Approximate values from a learned model for possibly hypothetical materials (not calculations):

* C9Sc4V6 (C2/m): ML-r2SCAN shear modulus 158 GPa
* Ca2S4Si (P21/m): ML-r2SCAN (remark: without LO-TO splitting) highest Γ-point phonon frequency 556 cm⁻¹